Predictions of a model fitted to DFT for real and hypothetical materials.

CdS0.375Se0.625/MgS0.5Se0.5 on In0.5Al0.5As(001) | ML-HSE06 with spin–orbit coupling (remark: this method failed a lab check) | electron barrier from the first layer into the second 1.4 eV
In0.5Al0.3125Ga0.1875As/MgS0.8125Te0.1875 on InP(110) | ML-HSE06 with spin–orbit coupling (remark: this method failed a lab check) | hole barrier from the first layer into the second 1.3 eV